BiPt2O4 [I41/a] by ML-r²SCAN -> K0 166 GPa
Ni₃Ir electrode on Al₂O₃, interfacial oxygen 7 nm⁻² by ML-r²SCAN (remark: a learned potential made the glass) -> ideal work of separation with unrelaxed surfaces 1.86 J m-2
a-Ge₃₉Si₁₃S₃₁Te₁₇ by ML-r2SCAN+D3 (remark: a learned potential made the glass) -> predicted Eg (without band tails) 1.41 eV
film of tetragonal SnF₄(001) on orthorhombic Sr₃Sn₂O₇(100) by ML-r2SCAN+rVV10 (remark: this method failed a lab check) -> interfacial work of separation 0.48 J m-2
SiGe (Ge content 90.625%)/In₀.₆₈₇₅Ga₀.₃₁₂₅As₀.₁₈₇₅P₀.₈₁₂₅, coherently strained to (110)-oriented AlAs by ML-HSE06 + spin-orbit coupling (remark: this method failed a lab check) -> conduction band offset Ec(second layer) − Ec(first layer) 0.01 eV
a-Si₀.₉Sc₀.₁O₁.₅₁₇N₀.₂₈₉ by an ML model of a learned potential -> dens. 2.48 g/cm3
β-Al₀.₇₅In₀.₂₅GaO₃/β-Al₁.₂₅In₀.₂₅Ga₀.₅O₃, coherently strained to (−201)-oriented β-AlIn₀.₂₅Ga₀.₇₅O₃ by an ML model of a dielectric-dependent hybrid + spin-orbit coupling (remark: this method failed a lab check) -> conduction band offset Ec(second layer) − Ec(first layer) 0.26 eV
phosphorus in aluminum at 900 K by ML-r²SCAN -> free energy of grain boundary segregation -0.56 eV
melt-quenched amorphous Zr19Si17Mg3.6O30.2N30.2 by ML-r2SCAN+rVV10 (remark: a learned potential made the glass) -> formation energy E_f -2.30 eV per atom
tetragonal Fe₂Nb₄TiZr₂N₃ [#121] by ML-DFT-LDA -> predicted Eg 0.00 eV
orthorhombic Ni₂BiGeO₈ [#65] by ML-r2SCAN+U -> predicted Eg 0.00 eV
a-Zr₀.₅₂Si₀.₄₈O₁.₄₅₅N₀.₃₆₄ by ML-r2SCAN with HSE06's shift (remark: a learned potential made the glass; this method failed a lab check) -> predicted Eg (Tauc) 4.11 eV
rhombohedral La₂SrP [#166], La/Sr site exchange, charge: 0 by ML-r2SCAN+rVV10 -> total energy change on exchanging the positions of two nearby atoms 0.09 eV
monoclinic Ti₂Si₂O₇ [#12] by ML-r2SCAN+rVV10 (remark: without LO-TO splitting) -> ω_max(Γ) 1109 cm-1
monoclinic Al₁₁PtY [#12] by ML-r²SCAN -> ħω_p (r²SCAN) 5.97 eV
InAlP (In content 18.75%)/SiGe (Ge content 15.625%), coherently strained to (001)-oriented Si₀.₂₈₁₂₅Ge₀.₇₁₈₇₅ by ML-HSE06 + spin-orbit coupling (remark: this method failed a lab check) -> conduction band offset Ec(second layer) − Ec(first layer) -0.29 eV
monoclinic Bi₂Al₂Zr₃BN₉ [#4], neutral N-site vacancy (V_N), N-rich by ML-r²SCAN -> defect formation energy 1.82 eV
W [Im-3m], dilute Sn solute by ML-r²SCAN -> E_sol relative to the pure solute element 1.84 eV
(100) triclinic Ti₆O₇ surface [#2] by ML-r²SCAN -> workfunction 2.69 eV
GaP/GeSn (Sn content 12.5%), coherently strained to (110)-oriented AlAs₀.₁₂₅P₀.₈₇₅ by ML-HSE06 + spin-orbit coupling (remark: this method failed a lab check) -> valence band offset Ev(first layer) − Ev(second layer) -1.52 eV
film of bcc V(100) on hexagonal Hf₂S(0001) by ML-r2SCAN+rVV10 (remark: this method failed a lab check) -> interfacial work of separation 3.99 J m-2
monoclinic HfY₂N₃ [#12] by ML-r²SCAN -> predicted Eg 0.00 eV
Cd₃Ti electrode on ZrO₂, interfacial oxygen 4.5 nm⁻² by ML-r²SCAN (remark: a learned potential made the glass) -> ideal work of separation with unrelaxed surfaces 3.27 J m-2
(110) monoclinic NiCu₃Mn₈Ca₄O₂₄ surface [#12] by ML-r²SCAN -> surface energy σ 1.29 J m-2
monoclinic BiPa₆S₅ [#12] by ML-r2SCAN+rVV10 -> K0 115 GPa
triclinic CoV₇La₈O₃₂ [#1] by ML-GGA-PBEsol -> K0 93 GPa
tetragonal InGaAg₂Se₄ [#82], Ga-on-Ag antisite (Ga_Ag) by ML-HSE (remark: further charges may be stable) -> (1+/0) defect level above the top of the valence band 1.06 eV
orthorhombic YBaLiTe₃ [#63] by ML-r2SCAN+D4 -> ΔHf -1.75 eV per atom
Be8Cd2SeS9 [P3m1], (11-20) surface by ML-r²SCAN -> E_vac − E_VBM 5.80 eV
orthorhombic SnCuYTeSe₂ [#63] by ML-HSE -> predicted Eg 1.30 eV
Sr2NdThO6 [P21/c] by ML-r²SCAN -> static dielectric constant 25.5
C8H5FeNO2S [P21/m], (10-1) surface, from the bulk band edges by ML-HSE -> E_vac − E_VBM 5.85 eV